Values estimated by a neural network for materials that may not exist.

Formula	Space group	Functional	Result
Ag2 Ti1	P6/mmm, no. 191	ML-r²SCAN	G 44 GPa
Cs1 O4 Pb1 V1	Pmn2_1, no. 31	ML-r²SCAN	estimated band gap 3.7 eV